Estimates for ideal, clean interfaces

Crystal & Method & Work of separation W$_{sep}$ [J m-2] \\
\hline
body-centered cubic Ag$_{3}$PO$_{4}$(100)/cubic RuSe$_{2}$(100) interface & ML-r²SCAN+rVV10 & 1.32 \\
cubic Pd$_{13}$Te$_{3}$(100)/tetragonal Sr$_{2}$Nb$_{5}$O$_{9}$(001) interface & ML-r²SCAN+rVV10 & 1.67 \\